Surrogate-model predictions

Formula & Symmetry & Case & Functional & Remark & Result \\
\hline
ZB GaAs & - & complex formed by Ba substituting for Ga and Fe substituting for Ga & ML-predicted HSE06 & shallow levels aren't counted & E_CBM - E(0/−1) 0.83 eV \\
InGaZnO4 & P2/m & Mg on In's site next to Nb on Zn's site, an ordered alloy & ML-predicted HSE06 & shallow levels aren't counted & E_CBM - E(+2/+1) 0.53 eV \\
cassiterite (SnO2) & - & complex formed by La substituting for Sn and Mg substituting for Sn & surrogate HSE06 & shallow levels aren't counted & E_CBM - E(+1/0) 2.42 eV \\
ordered Hf0.5Zr0.5O2 & Pc, monoclinic & complex formed by Ga substituting for Hf and an interstitial Fe atom, an ordered alloy & estimated HSE06 & shallow levels aren't counted & E_CBM - E(−1/−3) 0.35 eV \\
zinc-blende CdTe & F-43m, cubic & complex formed by Ag substituting for Cd and an interstitial N atom & ML-predicted HSE06 & shallow levels aren't counted & E_CBM - E(−1/−2) 0.39 eV \\